# Machine-learning estimates for possibly hypothetical materials (not first-principles results)

ML-r2SCAN+rVV10 run on film of K2Se3(010) on Zn2SiO4(11-20) (remark: this method failed a lab check) finished: ideal work of separation (W_sep) = 0.85 J/m^2
ML-r2SCAN+rVV10 run on Fm-3m TiN(100) on Fm-3m AgCl(110), fit 4 (remark: this method failed a lab check) finished: ideal work of separation (W_sep) = 1.09 J/m^2
ML-r2SCAN+rVV10 run on film of SnTe(100) on monoclinic Ga2O3(100) (remark: this method failed a lab check) finished: ideal work of separation (W_sep) = 0.39 J/m^2
ML-r2SCAN+rVV10 run on film of HoN(100) on FeSi(110) (remark: this method failed a lab check) finished: ideal work of separation (W_sep) = 1.93 J/m^2